Machine-learning estimates, not calculations

formula	symmetry	system	theory	remark	result
bixbyite indium sesquioxide	Ia-3	In vacancy next to Be substituting for In (V_In–Be_In)	surrogate HSE	shallow levels aren't counted	trap level Et − Ev (1-/3-) 2.51 eV
zinc-blende ZnS	F-43m	Co interstitial next to the S vacancy (Co_i–V_S)	ML-estimated HSE	shallow levels aren't counted	trap level Et − Ev (1+/0) 2.32 eV
alpha-aluminium oxide	R-3c	Zr substituting for Al next to P substituting for Al (Zr_Al–P_Al)	surrogate HSE	shallow levels aren't counted	trap level Et − Ev (1+/1-) 5.58 eV
hafnium zirconate	Pc	N interstitial next to Si substituting for Zr (N_i–Si_Zr), alloy with ordered site occupancy	ML-HSE	shallow levels aren't counted	trap level Et − Ev (1+/1-) 2.72 eV
β-trisilicon tetranitride	-	H interstitial next to Sc substituting for Si (H_i–Sc_Si)	ML-predicted HSE	shallow levels aren't counted	trap level Et − Ev (0/2-) 4.03 eV
4H-carborundum	-	Zn substituting for C next to Al substituting for Si (Zn_C–Al_Si)	ML-estimated HSE	shallow levels aren't counted	trap level Et − Ev (1+/0) 0.7 eV
rutile SnO2	P42/mnm	La on Sn's site next to P on O's site	ML-HSE	shallow levels aren't counted	trap level Et − Ev (2+/0) 2.13 eV
zinc-blende SiGe	-	interstitial Ge next to As substituting for Si (Ge_i–As_Si), alloy with ordered site occupancy	surrogate HSE	shallow levels aren't counted	trap level Et − Ev (1+/0) 0.96 eV